All values below are estimates from a machine-learned model of what the named method would give, not calculations or measurements. Some random noise has been added.

Note on N at a site normally held by Si where La meets Si(110) (remark: an idealized interface): best-site segregation energy (interface minus semiconductor interior) with estimated r²SCAN is -3.1 eV.
The short answer is that the estimated HSE06 binding energy (positive if they attract) (between neutral defects) for Ta on Ge's site next to interstitial Li in zinc-blende SiGe (F-43m, an ordered alloy) is about 0.8 eV.
Method: estimated r²SCAN; property: interfacial segregation energy; structure: S on the Si sublattice at the interface between Hf5Ge3 and Si(001) (remark: an idealized interface); value: about -2.8 eV.
This section concerns one Ag atom in an interstitial position at an interface site in the Zr2Si (relaxed from COD 2310931)/SiGe(110) stack (remark: an idealized interface), whose segregation energy (negative when the best interface site is more stable than a site inside the semiconductor) in estimated r²SCAN is about -2.48 eV.
